Estimates, from a fitted model

Columns: ML-estimated enthalpy of formation from the elements [eV atom⁻¹]; ML-estimated modulus of compression [GPa]; ML-estimated linear thermal expansion coefficient [10⁻⁶/K]
Gd₀.₉₅Sn₀.₀₅: -0.20 39.9 13
Se₂O₂: -0.55 18.6 32
CaTaO₂: -2.55 187 10
Ni₂O (P4/nmm, no. 129): -0.62 174 13
RbPS₃: -0.83 12.2 32
K₃ZnCl₅: -2.06 16.4 35
Ga(HO)₃ (P2₁/c, no. 14): -1.49 61 17
Li₂HgBr₄: -1.29 18.6 32
Be4WO7: -2.75 180 7.3
CrH₈SeO₈ (P2₁/c, no. 14): -1.17 30.2 23
Zr₅Ge₆: -0.87 132 10
Cs6Lu21S34Cl (C2/m): -2.21 48.7 13
CeC (Fm-3m): -0.48 92 9
TbBrO (P4/nmm): -3.27 49.2 17
K₂Te₂O₇: -1.48 69 16
LiBrO3: -0.74 30.4 43